Predictions of a model fitted to DFT for known or invented materials (not simulated directly):

ML-r2SCAN+rVV10 with HSE06 band edges predicts that PbZrO3(001) covered by Ba3Nb2O8(0001) has a hole barrier from the film into the substrate of -1.7 eV. ML-r2SCAN+rVV10 with HSE06 band edges gives SrTiN2(001) covered by AgAlTe2(101) a hole barrier from the film into the substrate of -0.5 eV. ML-r2SCAN+rVV10 with HSE06 band edges predicts that Pna21 ZnGeN2(010) on P63mc ZnO(11-20) has a hole barrier from the film into the substrate of 0.5 eV. ML-r2SCAN+rVV10 with HSE06 band edges predicts that I4/mcm BaTe2(101) on I-42m Cu2CdSnS4(001) has a hole barrier from the film into the substrate of 0.6 eV. ML-r2SCAN+rVV10 with HSE06 band edges gives ScPO4(100) covered by t-ZrO2(001) a hole barrier from the film into the substrate of 0.1 eV. ML-r2SCAN+rVV10 with HSE06 band edges gives Ca2Ta2O7(110) covered by GaAs(110) a hole barrier from the film into the substrate of 2.0 eV. ML-r2SCAN+rVV10 with HSE06 band edges predicts that P-1 HfZrO4(001) [baddeleyite (001)] on Cmcm Ta3N5(110) has a hole barrier from the film into the substrate of -2.0 eV. ML-r2SCAN+rVV10 with HSE06 band edges gives NaMgF3(001) covered by ScNiBi(110) a hole barrier from the film into the substrate of 7.0 eV. ML-r2SCAN+rVV10 with HSE06 band edges predicts that Si(110) covered by YNiSb(100), lattice match 3 has a hole barrier from the film into the substrate of 0.3 eV. ML-r2SCAN+rVV10 with HSE06 band edges gives I4/mmm Ca2ZnN2(001) on C2/m As2Te3(100) a hole barrier from the film into the substrate of 0.3 eV. ML-r2SCAN+rVV10 with HSE06 band edges predicts that HfGeTe4(010) covered by MoSe2(0001) has a hole barrier from the film into the substrate of -0.6 eV. ML-r2SCAN+rVV10 with HSE06 band edges gives ilmenite-type CaSnO3(10-14) covered by hexagonal ZnS(0001)A [4H polytype] a hole barrier from the film into the substrate of 2.0 eV.